ZrSrGeO5 (space group C2/c, monoclinic); ML-PBE0; formation energy per atom: -2.9 eV per atom
TiSn3O5 (space group P4mm); ML-HSE06; formation energy per atom: -1.8 eV per atom
BiCaBaSbO6 (space group F-43m, cubic); ML-r2SCAN; formation energy per atom: -2.2 eV per atom
Cr3Mo2B2 (space group C2/m, monoclinic); ML-r2SCAN; formation energy per atom: -0.2 eV per atom